# Approximate values from a learned model for real and hypothetical materials

AgGeSbTe₃ (space group P3m1) | ML-r2SCAN+rVV10 | distance to the next valence band 0.342 eV
CsAgY₂O₄ (space group Cmcm) | ML-r2SCAN | distance to the next valence band 0.010 eV
Zr(SbO4)F (space group C2/m) | ML-r2SCAN | distance to the next valence band 0.061 eV
SrZrWO₆ (space group P312) | ML-r2SCAN | distance to the next valence band 0.038 eV
Pb2SeCl2 (space group R-3m) | ML-r2SCAN+rVV10 | distance to the next valence band 0.787 eV
CdPd(BO₃)₂ (space group R3̄) | ML-r2SCAN | distance to the next valence band 0.167 eV
K₃NbS₄ (space group Pmn2₁) | ML-r2SCAN | distance to the next valence band 0.002 eV
AlAsS3 (space group Pbca) | ML-r2SCAN | distance to the next valence band 0.002 eV
NaCaP₃O₉ (space group P1̄) | ML-r2SCAN | distance to the next valence band 0.020 eV
In₂SbP (space group I4̄2d) | ML-r2SCAN+rVV10 | distance to the next valence band 0.002 eV
TlLaP₂ (space group R3̄m) | ML-r2SCAN+rVV10 | distance to the next valence band 0.062 eV
K₃LaPa₂Sn₃O₁₄ (space group P3̄) | ML-r2SCAN | distance to the next valence band 0.005 eV
K2ZnH18C27Br5Cl (space group P4) | ML-r2SCAN+rVV10 | distance to the next valence band 0.006 eV
La₂Y₃B₅Te₁₅ (space group Fdd2) | ML-r2SCAN | distance to the next valence band 0.029 eV
K3HS (space group Pm-3m) | ML-r2SCAN | distance to the next valence band 0.001 eV
MgZn₂CdO₄ (space group Cm) | ML-r2SCAN | distance to the next valence band 0.027 eV
SrSO₃ (strontium sulfite) (space group P2₁/c) | ML-r2SCAN | distance to the next valence band 0.001 eV
Cs₂HgPo (space group Fm3̄m) | ML-r2SCAN+rVV10 | distance to the next valence band 0.056 eV
Ag₂TeS₃ (space group Cc) | ML-r2SCAN | distance to the next valence band 0.017 eV
Na₆SrO₄ (space group P4₂/nmc) | ML-r2SCAN | distance to the next valence band 0.000 eV
C28H38Br2Cu2N2P2PtS2 (space group P-1) | ML-r2SCAN+rVV10 | distance to the next valence band 0.057 eV
melilite-type Ba₂CdGe₂O₇ | ML-r2SCAN | distance to the next valence band 0.005 eV
La2Ce2AsPO4 (space group P-1) | ML-r2SCAN | distance to the next valence band 0.018 eV
AgCuIn₂Se₄ (space group I4̄) | ML-r2SCAN+rVV10 | distance to the next valence band 0.000 eV